GaP(110) covered by YRh by ML-r2SCAN with HSE06 band edges (remark: this method failed a lab check) => Schottky barrier height for electrons 1.09 eV
P63/mmc MoS2(0001) on Fm-3m CeO2(111) by ML-r2SCAN+rVV10 (remark: this method failed a lab check) => W$_{sep}$ 0.40 J m⁻²
Mg$_2$Mn$_3$F$_{10}$ (Pbcn), (001) surface, from the bulk band edges by ML-DFT (r2SCAN) => E$_{vac}$ − E$_{VBM}$ 6.18 eV
Pt$_3$Sn(111) on BaO-terminated cubic perovskite-structured BaSnO$_3$(001) by ML-r2SCAN+rVV10 with HSE06 band edges => Schottky barrier height for electrons 0.26 eV
Ni3W on amorphous HfO2 by ML-DFT (r2SCAN) (remark: a learned potential made the glass) => work per unit area to separate the interface without relaxation 2.01 J m⁻²
Bi2Se2S (R-3m), neutral S vacancy, S-rich by ML-r2SCAN+rVV10 => defect formation energy 2.20 eV
Si(111) covered by TaSn$_2$ by ML-DFT (r2SCAN) => specific interface energy γ$_i$ 0.91 J m⁻²
Sr$_9$La$_3$GdAl$_6$O$_{24}$ (P$\bar{1}$) by ML-DFT (r2SCAN) => compression modulus 106 GPa